# Approximate values from a learned model for known or invented materials (not calculations)

[ML-r²SCAN] SrLa2PtO6 (P2_1/c): elastic constant C13 = 95 GPa
[ML-r²SCAN] AgMgPS4 (Pna2_1): m*_h,∥c = 2.38 m₀
[ML-r2SCAN with HSE06's shift] amorphous (ZnO)0.864(Na2O)0.136 (remark: a learned potential made the glass; this method failed a lab check): n at 633 nm = 2.004
[ML-r²SCAN] Ba2Ir3ZnSi4 (P-4m2): elastic constant C66 = 17.2 GPa
[ML-r2SCAN+rVV10 and r2SCAN] SiSe (Cmc2_1): max. longitudinal piezo coefficient e = 0.35 C/m2
[ML-r2SCAN+rVV10] Ge8H8O14P2Ca4 (P21/c): sound velocity v_T (shear mode) = 2.28 km s⁻¹
[ML-r²SCAN] Na2Sr2MgBiF13 (P1): zero-point energy (ZPE) = 46.3 meV per atom
[ML-r²SCAN] Cu6In (R-3): unscreened intraband plasma energy = 8.12 eV